Machine-learning estimates, not calculations

- cubic V3Si(100) with a trigonal NiTe2(0001) overlayer: surrogate r2SCAN+rVV10 interface separation energy 2.5 J/m^2
- SiC(100) (F-43m) with an orthorhombic CaBr2(010) overlayer: surrogate r2SCAN+rVV10 interface separation energy 1.7 J/m^2
- P63/mmc WB2(0001) on P4/mmm MnIr(101): surrogate r2SCAN+rVV10 interface separation energy 4.9 J/m^2
- TiO2(112) (I41/amd) with a cubic CoSi2(110) overlayer: surrogate r2SCAN+rVV10 (remark: this method failed a lab check: work of separation) interface separation energy 1.1 J/m^2